Q: What does ML-r2SCAN give for half-Heusler CePtBi?
A: The heat of formation is -1.14 eV per atom.

Task: estimate the ML-PBEsol result for the (112) surface of Zn12Au7Te2 (C2/m).
Answer: electron work function 4.47 eV

Q: What does ML-HSE06 give for C16H11ClN2ONb2 (P-1)?
A: The estimated band gap is 2.59 eV.

Task: estimate the ML-r2SCAN result for CsKGe6H16 (P21/c) (remark: without LO-TO splitting).
Answer: highest phonon wavenumber at q = 0 (without LO–TO splitting) 2198 cm⁻¹

Q: What does ML-HSE06 give for Rb3Ta2AsS11 (R3c)?
A: The estimated band gap is 2.76 eV.

Task: estimate the ML-r2SCAN result for the HfO2/SbAl3 interface (remark: a learned potential made the glass).
Answer: work of adhesion W_ad for rigid separation 1.83 J/m2

Task: estimate the ML-r2SCAN+rVV10 result for Pt (100)/Bi2Te2S (0001) (remark: this method failed a lab check).
Answer: ideal work of separation 1.78 J/m2

Q: What does ML-r2SCAN with HSE06's shift give for amorphous 62.9SiO2-14.3Al2O3-22.9GeO2 (mol%) (remark: a learned potential made the glass; this method failed a lab check)?
A: The estimated Tauc bandgap E_g is 5.54 eV.

Task: estimate the ML-r2SCAN result for CuPr2Sc2O7 (I4/mmm).
Answer: modulus of rigidity 73 GPa

Q: What does ML-HSE06 give for an antimony substitutional on tin (Sb(Sn)) in Cs2Au2SnS4 (P-1) (remark: further charges may be stable)?
A: The (+1/0) charge transition level above the VBM is 1.63 eV.

Q: What does ML-r2SCAN with HSE06 band edges give for Zr2Si on GaP (001) (remark: this method failed a lab check)?
A: The electron injection barrier is 1.05 eV.

Task: estimate the ML-r2SCAN result for the Hf_Pd + Pd_Hf antisite pair in Hf3PdO8 (Pmm2) (charge: 0).
Answer: formation energy of a close antisite pair -0.05 eV

Task: estimate the ML-HSE06 with spin–orbit coupling result for Hg0.125Cd0.3125Mg0.5625S0.75Te0.25/Al0.375Ga0.625As0.5Sb0.5 on InP(110) (remark: this method failed a lab check).
Answer: ΔE_c (second layer relative to the first layer) 0.50 eV

Q: What does ML-r2SCAN give for the HfO2/Be3Si interface, with 2 interfacial O atoms per nm² (remark: a learned potential made the glass)?
A: The work of adhesion W_ad for rigid separation is 3.53 J/m2.

Q: What does ML-r2SCAN give for the SiO2/crystalline MoTaN2 interface (remark: a learned potential made the glass)?
A: The work of adhesion W_ad for rigid separation is 0.70 J/m2.

Task: estimate the ML-r2SCAN with HSE06 band edges result for Mg2Er on Ge (001) (remark: this method failed a lab check; 4f levels left out).
Answer: electron injection barrier 0.26 eV

Q: What does ML-HSE06 with spin–orbit coupling give for the interface of Ge0.9375Si0.0625 with Ge, strained to GaAs (001) (remark: this method failed a lab check)?
A: The ΔE_c (second layer relative to the first layer) is 0.00 eV.

Task: estimate the ML-r2SCAN result for the HfSiO4/largely disordered Ga3Ir interface, with 2 interfacial O atoms per nm² (remark: a learned potential made the glass).
Answer: work of adhesion W_ad for rigid separation 1.26 J/m2

Task: estimate the ML-r2SCAN result for Ti4CTe2P (P-3m1).
Answer: plasma frequency ω_p 2.62 eV

Task: estimate the ML-r2SCAN with HSE06 band edges result for Gd3Si5 on H-terminated diamond (001) (remark: this method failed a lab check; 4f levels left out).
Answer: electron injection barrier 3.90 eV

Q: What does ML-r2SCAN give for Sr6In9Ir4Pd2 (P1)?
A: The modulus of rigidity is 26.3 GPa.

Q: What does ML-DD-RSH-CAM give for a bismuth substitutional on indium (Bi(In)) in AgIn2PSe2 (I-4m2) (remark: further charges may be stable)?
A: The (+1/0) charge transition level above the VBM is 0.54 eV.

Q: What does ML-r2SCAN give for amorphous Ga6Se73S21 (remark: a learned potential made the glass)?
A: The static dielectric constant ε_0 is 7.9.

Q: What does ML-r2SCAN give for Mg2Rh3As3 (Immm)?
A: The plasma frequency ω_p is 3.37 eV.

Q: What does ML-r2SCAN give for CoNi (P4/mmm)?
A: The direction-averaged coefficient of linear thermal expansion (CLTE) at 300 K is 12.1 ppm/K.

Task: estimate the ML-r2SCAN result for a dilute Au solute in Ni (Fm-3m).
Answer: heat of solution ΔH_sol from the pure element 0.87 eV

Q: What does ML-HSE06 give for the (001) surface of Ba5P4 (Cmce) (from the bulk band edges)?
A: The IP is 2.04 eV.

Task: estimate the ML-r2SCAN+rVV10 result for the (210) surface of Ca3CdC (Pm-3m).
Answer: surface formation energy 0.81 J/m2

Q: What does an ML model of a dielectric-dependent hybrid with spin–orbit coupling give for the interface of PbSn0.25Zr0.75O3 with LaLu0.75In0.25O3, strained to SrTiO3 (001) (remark: this method failed a lab check)?
A: The ΔE_c (second layer relative to the first layer) is 2.82 eV.

Q: What does ML-r2SCAN with HSE06's shift give for amorphous Ge40Te45S15 (remark: a learned potential made the glass; this method failed a lab check)?
A: The estimated Tauc bandgap E_g is 0.53 eV.

Q: What does ML-r2SCAN give for the (102) surface of Hf5Si4 (P41212)?
A: The electron work function is 4.11 eV.

Task: estimate the ML-RPBE result for the (010) surface of PdAs4 (P21/c).
Answer: E_ad of H using RPBE 0.11 eV